Crystal & Symmetry & Theory & Result \\
\hline
YLu2GaN & P4/mmm & ML-DFT (r2SCAN) & bulk modulus B 103 GPa \\
V$_{8}$Al$_{4}$CIn$_{3}$ & P$\bar{3}$m1, No. 164 & ML-DFT (r2SCAN) & intraband plasma frequency 1.85 eV \\